# Surrogate-model predictions for possibly hypothetical materials (not simulated directly)

Compound & Symmetry & System & Method & Remark & Result \\
\hline
Li6MgF12 & F222, #22 & - & ML-r2SCAN & - & F_vib(1000 K) -254 meV atom⁻¹ \\
hexagonal SrAgP (0001)/tetragonal KAlF4 (001) stack & - & - & ML-r2SCAN+rVV10 with HSE06 band edges & - & Ec(SrAgP) - Ec(KAlF4) -0.85 eV \\
LaCo3GaBi & P6/mmm, #191 & - & ML-r2SCAN & - & energy by which FM order is favored over the best competing order -3 meV per magnetic atom \\
BaAuInTi2 & I4mm, #107 & - & ML-r2SCAN & - & imaginary part of the dielectric function at 633 nm 17.0 \\
molybdic anhydride & P2_12_12_1, #19 & - & ML-r2SCAN & - & real part of the refractive index 2.30 \\
Cd4AgH4 & I4/m, #87 & - & ML-r2SCAN & - & solar absorptivity of the opaque material 44.2 % \\
Pb4Ti3NiO12 & I4mm, #107 & - & ML-r2SCAN & - & μ_0M_s 0.004 T \\
SrVO3Cl & I-42m & (110) surface & ML-r2SCAN+rVV10 & - & occupied surface-state energy referenced to the valence band top 0.308 eV \\
K4O(SO4) & P2_1/m, #11 & - & ML-r2SCAN & - & effective LO phonon energy ħω_LO 36.1 meV \\
Pm47Dy16Y & Cm, #8 & - & ML-r2SCAN & - & solar absorptivity of the opaque material 37.7 % \\
Ti2Mn2NbPO11 & P1, #1 & 300 K & ML-r2SCAN+U & - & median τ of heat-carrying phonons 5.5 ps \\
rubidium cadmium trichloride & Pnma, #62 & cadmium-site gallium, growth conditions most conducive to defect formation & ML-r2SCAN+rVV10 with HSE06 band edges & further charges may be stable & E_form at the VBM (q = +1) -2.26 eV \\
Ca6Mn2Cr3Cu5O22 & P2_1/c, #14 & - & ML-r2SCAN+U & - & ρ_calc 4.87 g/cc \\
Ag3Te2Si2 & C2/m, #12 & - & ML-r2SCAN & - & bandwidth of hyperbolic dispersion 0.183 eV \\
Cu (111) coating on BeO (11−20) & - & - & ML-r2SCAN+rVV10 & this method failed a lab check & equilibrium contact angle 130 deg \\
CaCuSi3 & I4mm, #107 & - & ML-r2SCAN & - & L* 79.4 \\